Compound; Space group; Method; ε2^inter(3 eV)
tetragonal CoRh2Ru; I4/mmm; ML-r2SCAN; 18.9
Nb5Sn3S; P-43m; ML-r2SCAN; 16.0
orthorhombic HfAlPtLa; Pmmm; ML-r2SCAN; 11.6
cubic MnCoRuCu; F-43m; ML-r2SCAN; 19.5
rhombohedral Sr2Pd6BP; R-3m; ML-r2SCAN; 8.7
tetragonal Ca2Ni4InSi3; P-4m2; ML-r2SCAN; 7.27
orthorhombic PbGe4S5; Immm; ML-r2SCAN+rVV10; 24.4
tetragonal PrGa2Ge2Pd4Pt; I4/mmm; ML-r2SCAN; 10.3
ScOIn2; P4/mmm; ML-r2SCAN; 10.6
triclinic ScNiC; P-1; ML-r2SCAN; 11.2
orthorhombic Zn4Al5; Cmmm; ML-r2SCAN; 9.2
rhombohedral BaNiZn11; R-3m; ML-r2SCAN; 13.3
orthorhombic TiGaPdAu; Pmmm; ML-r2SCAN; 14.1
trigonal ordered Zr0.75Ti0.25Sb0.5P0.5; P3m1; ML-r2SCAN; 15.4
GdY7Sb2Se2Cl4; Fm-3m; ML-r2SCAN+rVV10; 5.18
orthorhombic Mg5Si4; Cmce; ML-r2SCAN; 24.8
HfPdPtIn; F-43m; ML-r2SCAN; 9.8
MgZrRu2; Fm-3m; ML-r2SCAN; 16.8
rhombohedral Sr3ZnAl8; R3m; ML-r2SCAN; 12.8
hexagonal NbPdIn; P-62m; ML-r2SCAN; 14.7
monoclinic NbH2Se2; C2/m; ML-r2SCAN+rVV10; 5.40
tetragonal Sr3Ca2InAg3Pt; P-42m; ML-r2SCAN; 4.57
cubic RhAuPd2; Fm-3m; ML-r2SCAN; 11.1
cubic Ba6Sr2RhPd; Fm-3m; ML-r2SCAN; 5.70
monoclinic Ba2AuAl; P21/m; ML-r2SCAN; 6.51
tetragonal BaSr21CaAs14; I-4; ML-r2SCAN; 8.5
Ca3CrIn2; Cmmm; ML-r2SCAN; 7.9
SrCuGa11; C2/m; ML-r2SCAN; 11.0
Li6Tl2InGa4Ge; Pm; ML-r2SCAN; 14.4
monoclinic ordered Ti0.5Zr0.5Ga; P2/c; ML-r2SCAN; 13.5
monoclinic Mg2As; C2/m; ML-r2SCAN; 15.9
tetragonal NiY8; I4/mmm; ML-r2SCAN; 9.9